Na2Li2Zn3S5 (R3m, #160), point defect P_{S} / an ML model of the study of a defect (r2SCAN, against HSE06's band edges, with one trapped carrier's self-interaction removed) (remark: further charges may be stable) / defect formation energy at mid-gap under the most favorable growth conditions 0.60 eV
Mg2La contact to CdZnTe2(001) / ML-DFT (r2SCAN) / specific interface energy γi -1.34 J/m^2
NbO(PO4) (Pnma, #62), evaluated at temperature T = 300 K / ML-DFT (r2SCAN) / phonon thermal conductivity of the isotopically pure crystal 3.8 W/m·K
SrFe2O4 (P6_3, #173), point defect Mg_{Fe}, at the defect's most favorable μ limit / ML-r2SCAN with HSE06 band edges (remark: further charges may be stable) / energy of defect formation with the Fermi level at the gap centre 0.95 eV
melt-quenched amorphous Si–Sr–O–N (26.1 at.% Si, 12.9 at.% Sr, 53.1 at.% O and 7.9 at.% N) / ML-r2SCAN with HSE06's shift (remark: a learned potential made the glass; this method failed a lab check) / estimated E_Tauc 5.60 eV
CaY3Al4 (Pmmn, #59) / ML-r2SCAN+rVV10 / modulus of elasticity in shear 37.1 GPa
interface between Co(0001) and Y2Si2O7(110) / ML-r2SCAN+rVV10 (remark: this method failed a lab check) / ideal work of separation 1.10 J/m^2
Hg3SbCl3 (Pm, #6) / ML-r2SCAN+rVV10 / valence-band hole effective mass 0.274 m_e
K4(CO3)2·3H2O (C2/c, #15) / ML-r2SCAN and r2SCAN+rVV10 / static dielectric constant ε0 6.27
Sr2PdMnO6 (P2_1/c, #14), oxygen vacancy diffusion, ion charge: -2, path: the easiest / ML-r2SCAN on a learned potential's paths / E_mig 1.07 eV
Ba3YMn9AgO20 (P-1), at 300 K / ML-DFT (r2SCAN) / phonon thermal conductivity of the isotopically pure crystal 3.05 W/m·K
W(110) on SiC(10−10) (4H structure) / ML-r2SCAN+rVV10 with HSE06 band edges / n-type Schottky barrier height 1.54 eV